Surrogate-model predictions

With ML-predicted HSE06, we obtain for Hf on In's site next to W on Zn's site in InGaZnO4 [P2/m] (an ordered alloy) a defect-pair binding energy for Hf_In(+1) + W_Zn(+1) → Hf_In–W_Zn(+2) of -0.2 eV.
Calculations on the 1NN complex of interstitial Mn with a single Li interstitial in monoclinic HfO2 with ML-predicted HSE06 yield an energy released by the reaction Li_i(+1) + Mn_i(+1) → Li_i–Mn_i(+2) of -0.02 eV.
With ML-predicted HSE06, we obtain for Be substituting for Si directly beside one N atom in place of a host Si atom in 4H-SiC (remark: shallow levels aren't counted) a 0/-1 transition level relative to the CBM (downward) of 2.45 eV.
With ML-predicted HSE06, we obtain for substitutional Sr on the Si site and an extra C atom between lattice sites side by side in α-quartz SiO2 [P3221] (remark: shallow levels aren't counted) a -1/-2 level, VBM-referenced of 6.03 eV.
Calculations on a vacancy of Ga next to a vacancy of Ga in β-Ga2O3 with ML-estimated HSE06 yield a charge-conserving binding energy for v_Ga(-1) + v_Ga(+1) → v_Ga–v_Ga(0) of 1.35 eV.
Calculations on La substituting Ga and migrating via a Ga vacancy [-3] in zinc-blende GaP with estimated r2SCAN yield a migration energy of 2.49 eV.
With ML-HSE06, we obtain for a single N atom replacing B as a nearest neighbour of a single S atom replacing N in BN [F-43m] a defect-pair binding energy for N_B(0) + S_N(+1) → N_B–S_N(+1) of 1.18 eV.
Calculations on a complex of substitutional B on the Si sublattice and a Ge_Si substitution in HfSiO4 [I41/amd] with ML-predicted HSE06 (remark: shallow levels aren't counted) yield a transition level above valence band (0/-1) of 1.18 eV.